In place of calculations or measurements, all entries below give a machine-learned model's estimate of what the named method would yield. Some random noise has been added.

Question: For one Ni atom in place of a host Zn atom and Zr substituting for Zn side by side in zinc-blende ZnTe, what is the binding energy (energy released when two neutral defects form a neutral pair) in surrogate HSE06? Answer: 1.38 eV.
The binding energy (separated minus paired, all defects neutral) that surrogate HSE06 assigns to a complex of one Co atom in place of a host Si atom and Cr on the Ge sublattice at nearest-neighbour separation in SiGe, ordered as zinc blende (the real alloy is random) is 1.5 eV.
As for the F_i defect trapped by a vacancy with three Mg on neighbouring lattice sites in silicon (remark: all defects neutral), the binding energy of the added interstitial with surrogate HSE06 comes out at 3.39 eV.
The surrogate HSE06 value of the pair binding strength (energy by which the neutral pair lies below its separate neutral constituents) for the Fe_i defect and the Ge-on-Al substitution in adjacent positions in the θ-Al2O3 lattice is 0.0 eV.
In the surrogate r2SCAN description of a single C interstitial at the interface between IrGa and Si(111) (remark: an idealized interface), the segregation energy (energy change on moving the dopant from inside the semiconductor to its most stable interface site) is -0.8 eV.
If you need the interface segregation energy (referenced to the dopant inside the semiconductor, negative if the best interface site attracts it) for the B interstitial at the plane of contact between amorphous Ta0.9Nb0.1O2.5 and Si(001) (remark: an idealized interface; a learned potential made the glass), surrogate r2SCAN gives -2.95 eV.
Evaluating the energy of segregation (dopant at the optimal interface site minus dopant in the semiconductor) for S at a site normally held by Si placed at the Ir (fcc)-on-Si(111) interface (remark: an idealized interface) with surrogate r2SCAN gives -2.26 eV.
The short answer is that the surrogate r2SCAN+rVV10 film-substrate work of separation (including relaxation, with the impurity remaining on the surface where it is more stable) for TiN(001) on ThO2(111) (fluorite structure) with Cl at a coverage of 0.45 ML between them (remark: this method failed a lab check: a work of adhesion's change between two substrates) is 0.6 J/m².
